Approximate values: calculated results with some random noise added.

The partitioning energy (bulk Si₀.₅Ge₀.₅ minus bulk Si) that approximate r2SCAN assigns to Cu as an interstitial at the interface of Si0.5Ge0.5 on Si(111) (1.95×10¹⁴ per cm²) (remark: another sort of site lies lower; the alloy is an ordered stand-in) is about 0.18 eV.
The valence band discontinuity ΔE_v (positive if higher in ZrS₂) obtained with approximate r2SCAN+rVV10 with HSE06 band edges for the MoS₂/ZrS₂ vdW heterojunction (remark: this method failed a lab check: barrier for holes) is about -0.7 eV.
Our approximate r2SCAN+rVV10 with HSE06 band edges estimate of the valence band discontinuity ΔE_v (positive if higher in LiNbO₃) for the LiNbO₃(112̄0)/LiO(112̄0) interface is -0.5 eV.
What does approximate r2SCAN give for the E(d = 5.45 Å) − E(nearest pair) for q = +1 (lowest found) of Se on a lattice site adjacent to Ga on a lattice site in diamond cubic silicon? 0.92 eV.
Density functional theory with approximate HSE06 puts the binding energy for n-type limit, E_F = E_c (> 0 is attractive) for Cu-site Na adjacent to O-site Cl in cuprite (cuprous oxide) (remark: Cl_O–Na_Cu(-1) has rearranged away from the named sites; the host may rearrange around Cl_O(-1)) at about 0.50 eV.
The E(In site, 1st atomic layer of In₀.₅Ga₀.₅P) − E(main interface site) that approximate r2SCAN assigns to Mn replacing Ga or In at the interface of In₀.₅Ga₀.₅P grown on GaAs(001) (1.56×10¹⁴ per cm²) is 0.1 eV.
Note on a Σ3(111) grain boundary in Cu with its tight atom taken out, in a 3-fold cell: ΔE_seg per defect with approximate r2SCAN is -0.2 eV.
Turning to Ni diffusing interstitially in rhombohedral lanthanum aluminate (R3̄c, q = +2) (remark: At the highest saddle the closed shell isn't the lowest electronic state; If the spin changes on the way, to 2 unpaired electrons, the barrier in r2SCAN could be as low as 2.36 eV; If the spin changes on the way, to 2 unpaired electrons, the barrier in HSE06 could be as low as 2.08 eV), the approximate HSE06 barrier to migration in the [1 2 1̄] direction amounts to about 2.73 eV.
What does approximate HSE06 with spin–orbit coupling give for the conduction band discontinuity ΔE_c (positive if higher in In₀.₈₁₂₅Al₀.₁₈₇₅As) of In0.8125Ga0.1875As/In0.8125Al0.1875As on In0.8125Al0.1875As(110)? 0.10 eV.
At the approximate r2SCAN level, the charge-state transition level (0/−) referenced to the VBM for a vacant Si site adjacent to C-site F in 4H-silicon carbide (P6₃mc) is 1.70 eV.
Method: approximate r2SCAN; property: shift in band alignment of silicon with respect to Si₀.₇₅Ge₀.₂₅; structure: the Si-on-Si₀.₇₅Ge₀.₂₅(001) heterojunction with C incorporated on an interfacial Ge or Si lattice site (1.66×10¹⁴ per cm²) (remark: the alloy is an ordered stand-in); value: -0.01 eV.
Estimated electron barrier height shift for the B_Ge substitutional defect with 5 Ti, 1 Ge and 1 Si nearest neighbors at site 4 in plane 1 of Si₀.₅Ge₀.₅/a-Ti₀.₆₂(Si,Ge)0.38 interface sample 4 (approximate HSE06 with spin–orbit coupling): about 0.23 eV.
The approximate r2SCAN prediction for the E(d = 4.56 Å) − E(nearest pair) for q = -1 (lowest found) of Ge on Zr's site next to La on Zr's site in monoclinic ZrO2 (P21/c) is about 0.7 eV.
